Surrogate-model predictions

SiC [P63mc], Ru migration by the vacancy mechanism, 4H, on C's site, paired with a vacancy of C, charge 0 by surrogate r²SCAN -> migration barrier 4.68 eV